Within ML-r²SCAN, SrTi3Al7Cu13 (P2/m) is found to have a ΔE_f of -0.3 eV atom⁻¹.

Within ML-r²SCAN+rVV10, Rb2RuICl5 (I4mm) is found to have a ΔE_f of -1.4 eV atom⁻¹.